Rough figures, taken from calculations and perturbed at random

Formula, Space group, System, Theory, Remark, Result
cubic Y2O3, Ia-3, Al on Y's site next to Hf on Y's site, approximate HSE06, -, "binding energy (Al_Y^{-} + Hf_Y^{0} ⇌ (Al_Y–Hf_Y)^{-}, positive means attraction) 0.82 eV"
SiO2, P3221, "N migration by the interstitial mechanism, α-quartz, charge -1", approximate r2SCAN, "The lowest form's or the saddle's largest moves, in the smaller cell and then in HSE06, add up to over 0.8 Å, so HSE06's value is less sure", 3D migration barrier 0.91 eV
diamond (carbon), -, (N_C + V_C) complex, approximate HSE06, -, "binding energy (neutral pair from neutral constituents, positive means attraction) 4.56 eV"
ZnTe, F-43m, P on Te's site next to interstitial H, approximate HSE06, -, "binding energy (neutral pair from neutral constituents, positive means attraction) 2.67 eV"
wurtzite GaN, P63mc, Al on Ga's site next to C on N's site, approximate HSE06, -, "binding energy (Al_Ga^{0} + C_N^{-} ⇌ (Al_Ga–C_N)^{-}, positive means attraction) -0.2 eV"
B4 zinc monoxide, -, (N_O + S_O) complex, approximate HSE06, N_O–S_O(+4) may not be converged; N_O–S_O can rearrange into a lower defect, trap level Et − Ev (3+/4+) 0.57 eV
β-gallium sesquioxide, -, "Al_i migration, charge state +3", approximate r2SCAN, -, migration barrier along [0 0 1] 0.93 eV
zincblende gallium monoarsenide, F-43m, (Sn_Ga + V_As) complex, approximate HSE06, Sn_Ga–v_As can rearrange into a lower defect; v_As can rearrange into a lower defect, "binding energy (Sn_Ga^{+} + V_As^{+} ⇌ (Sn_Ga–V_As)^{2+}, positive means attraction) 0.94 eV"
wurtzite aluminium nitride, P6_3mc, (Y_Al + V_N) complex, approximate HSE06, -, "binding energy (Fermi level in the middle of the gap, positive means attraction) 0.68 eV"
monoclinic ZrO2, P21/c, Cl on O's site next to Ge on Zr's site, approximate HSE06, -, "binding energy (Cl_O^{+} + Ge_Zr^{2-} ⇌ (Cl_O–Ge_Zr)^{-}, positive means attraction) 0.65 eV"
orthorhombic hafnium(IV) oxide (HfO2), Pca2_1, (La_Hf + N_O) complex, approximate HSE06, -, "binding energy (La_Hf^{-} + N_O^{3+} ⇌ (La_Hf–N_O)^{2+}, positive means attraction) 1.25 eV"
monoclinic indium gallium zinc oxide (InGaZnO4), P2/m, "(Li_Zn + V_Ga) complex, an ordered alloy", approximate HSE06, the host may rearrange around Li_Zn–v_Ga(+1); Li_Zn–v_Ga can rearrange into a lower defect; the host may rearrange around v_Ga(0); v_Ga can rearrange into a lower defect, "binding energy (Li_Zn^{+} + V_Ga^{0} ⇌ (Li_Zn–V_Ga)^{+}, positive means attraction) 1.87 eV"
zinc-blende ZnSe, F-43m, In on Zn's site next to a vacancy of Se, approximate HSE06, -, "binding energy (In_Zn^{+} + V_Se^{0} + 2 e⁻ ⇌ (In_Zn–V_Se)^{-}, positive means attraction) 1.78 eV"
cubic calcium difluoride (CaF2), Fm-3m, (La_Ca + La_Ca) complex, approximate HSE06, the host may rearrange around La_Ca–La_Ca(-1), trap level Et − Ev (−/0) 8.26 eV
4H-carborundum, -, (As_Si + Cl_C) complex, approximate HSE06, As_Si–Cl_C(+4) may not be converged, "binding energy (As_Si^{+} + Cl_C^{3+} ⇌ (As_Si–Cl_C)^{4+}, positive means attraction) -1.98 eV"
diamond cubic Si, Fd-3m, S on Si's site next to interstitial Cl, approximate HSE06, -, "binding energy (S_Si^{0} + Cl_i^{0} ⇌ (S_Si–Cl_i)^{0}, positive means attraction) 1.75 eV"
C54 titanium disilicide, -, V_Ti-mediated Sn_Ti diffusion, approximate r2SCAN, -, migration barrier along [1 0 1] 3.7 eV
cuprite red copper oxide, -, (V_Cu + H_i) complex, approximate HSE06, -, "binding energy (Fermi level in the middle of the gap, positive means attraction) 2.17 eV"
α-germanium, -, (B_Ge + H_i) complex, approximate HSE06, -, "binding energy (Fermi level at the conduction band minimum, positive means attraction) 0.47 eV"
alpha-aluminum(III) oxide, R-3c, (Si_Al + Si_Al) complex, approximate HSE06, -, trap level Et − Ev (2−/2+) 5.93 eV
h-boron nitride, P6_3/mmc, (B_N + Be_B) complex, approximate HSE06, B_N–Be_B(+3) may not be converged; B_N(+1) may not be converged, "binding energy (Fermi level at the valence band maximum, positive means attraction) 6.11 eV"
rutile tin(IV) oxide, P4_2/mnm, (Al_Sn + Al_Sn) complex, approximate HSE06, -, "binding energy (Al_Sn^{-} + Al_Sn^{0} ⇌ (Al_Sn–Al_Sn)^{-}, positive means attraction) 0.28 eV"
cubic boron monoarsenide, -, (Be_B + V_B) complex, approximate HSE06, at or just beyond a band edge in HSE06, trap depth Ec − Et (0/+) 1.51 eV
anatase TiO2, I41/amd, Al on Ti's site next to a vacancy of O, approximate HSE06, -, trap level Et − Ev (+/2+) 0.46 eV